| Formula | Space group | System | Theory | Remark | Energy of defect formation with the Fermi level at the gap centre [eV] |
|---|---|---|---|---|---|
| podlesnoite (BaCa₂(CO₃)₂F₂) | - | sulfur-for-fluorine substitution, at the allowed chemical potentials that minimize its formation energy | ML-r2SCAN with HSE06 band edges | further charges may be stable | 2.44 |
| Zn₃CoSe₄ | I4̄, tetragonal | selenium vacancy, at the allowed chemical potentials that minimize its formation energy | ML-r2SCAN+rVV10 with HSE06 band edges | further charges may be stable | 2.51 |
| Ca₂LaNbO₆ | Pc, monoclinic | lanthanum on the calcium site, at the allowed chemical potentials that minimize its formation energy | ML-r2SCAN with HSE06 band edges | further charges may be stable | -1.26 |
| K₂HgTe | P4/mmm, tetragonal | tellurium self-interstitial, at the allowed chemical potentials that minimize its formation energy | ML-r2SCAN+rVV10 with HSE06 band edges | further charges may be stable | 1.47 |